Neural-network predictions for real and hypothetical materials (not calculations)

Calculations on cubic Co6Sc6P16S [I-43m] with ML-DFT (r2SCAN) yield a bulk modulus of 136 GPa.

With ML-DFT (r2SCAN), we obtain for the (0001) surface of IrSbTe4 [P-3m1] a surface energy of 0.09 J/m².